Values estimated by a neural network for known or invented materials (not calculations).

crystal & symmetry & theory & maximum Drude plasma frequency [eV] \\
\hline
BiIr27Mn6Si2 & P-62m, No. 189 & ML-DFT (r2SCAN) & 3.3 \\
ScBe2C2 & P-3m1 & ML-DFT (r2SCAN) & 5.8 \\
BaRhGa2 & P21/m & ML-DFT (r2SCAN) & 4.0 \\
CoMn$_3$Ti$_6$ & P3m1 & ML-DFT (r2SCAN) & 2.6 \\
Pu$_2$RhCu$_2$ & Immm & ML-DFT (r2SCAN) & 2.7 \\
Zr$_4$YC$_2$Al & P$\bar{6}$m2 & ML-DFT (r2SCAN) & 3.9 \\
SrLa$_{19}$ & P4/mmm & ML-DFT (r2SCAN) & 2.9 \\
LaZr2CdGa3Au4 & P1 & ML-DFT (r2SCAN) & 2.8 \\
LaMg$_2$Zn$_6$ & P4/mmm & ML-DFT (r2SCAN) & 6.1 \\
Mg$_9$Mn$_2$Zn$_{15}$Ag$_3$ & P4$_2$/mmc & ML-DFT (r2SCAN) & 5.2 \\
SrCa$_3$Fe$_4$As$_8$ & Cmcm & ML-DFT (r2SCAN) & 2.6 \\
Ba$_2$In$_2$Si & C2/m & ML-DFT (r2SCAN) & 3.2 \\
Y$_2$Au$_5$Pt$_3$ & Ibam & ML-DFT (r2SCAN) & 3.7 \\
Nb$_{14}$ZnSn & P4/mmm & ML-DFT (r2SCAN) & 5.1 \\
Mg5Au4In & R3m & ML-DFT (r2SCAN) & 7.0 \\
CuCaSe & Pmn2$_1$ & ML-DFT (r2SCAN) & 4.3 \\
YAlGaSi$_6$ & C2/m & ML-DFT (r2SCAN) & 3.7 \\
Fe$_2$RhIr$_3$ & Cmcm & ML-DFT (r2SCAN) & 3.8 \\
MgAlGa$_2$FeCo$_2$Ni & Pmmm & ML-DFT (r2SCAN) & 3.6 \\
Ca$_5$Au & P$\bar{6}$2m & ML-DFT (r2SCAN) & 3.3 \\
Ba$_2$Pd$_5$Ge$_4$ & C2/m & ML-DFT (r2SCAN) & 3.5 \\
Ca$_3$Co$_2$Si$_2$B$_3$ & I4/mmm & ML-DFT (r2SCAN) & 3.6 \\
Ni$_2$PtSn$_2$ & Cmc2$_1$ & ML-DFT (r2SCAN) & 4.6 \\
AlZr$_4$N$_3$ & P6$_3$/mmc & ML-r2SCAN+rVV10 & 2.7 \\